We used a machine-learned model to estimate what the named method would give for every value below; these are not calculations or measurements. Some random noise has been added.

According to surrogate r2SCAN, the dopant segregation energy (positive if the dopant prefers the semiconductor interior to every interface site) for an interstitial Mo atom where GdSi2 meets Si(001) (remark: an idealized interface) equals -3.47 eV.
In this work, the segregation energy (final minus initial energy as the dopant leaves the semiconductor interior for the best interface site) for a single Pd interstitial at the interface between amorphous Zr0.7La0.3O1.85 and Si(001) (remark: an idealized interface; a learned potential made the glass) at the surrogate r2SCAN level is about -0.8 eV.
The predicted segregation energy (negative when the best interface site is more stable than a site inside the semiconductor) for the Al-on-Si substitution in the interfacial region of YSi/SiGe(110) (remark: an idealized interface), using surrogate r2SCAN, is -0.6 eV.
With exchange and correlation described by surrogate r2SCAN, the segregation energy for the Fe interstitial at an interface site in the TiB2/Si(111) stack (remark: an idealized interface) is -2.6 eV.
System: interstitial Au placed at the amorphous Hf0.7Al0.3O1.59N0.18-on-SiGe(001) interface (remark: an idealized interface; a learned potential made the glass); functional: surrogate r2SCAN; dopant segregation energy (positive if the dopant prefers the semiconductor interior to every interface site): -0.6 eV.
The energy of segregation (dopant at the optimal interface site minus dopant in the semiconductor) that surrogate r2SCAN assigns to B on a host lattice site at the Mo (bcc)/Si(111) interface (remark: an idealized interface) is -0.7 eV.
The minimum segregation energy (interface minus semiconductor interior, at the most favourable site) obtained with surrogate r2SCAN for interstitial W at the interface between TiOs and Si(111) (remark: an idealized interface) is about -2.5 eV.
In surrogate r2SCAN, the segregation energy associated with interstitial Ta at the interface of Si(001) with an overlayer of amorphous HfSiO4 (remark: an idealized interface; a learned potential made the glass) is 0.41 eV.
